Cs (100) on a WSe2 (0001) substrate by ML-r2SCAN+rVV10 (remark: this method failed a lab check) → work of separation W_sep 0.52 J/m²
Sm2O2S (0001) on a Ge (100) substrate, lattice match 2 by ML-r2SCAN+rVV10 (remark: this method failed a lab check) → work of separation W_sep 0.76 J/m²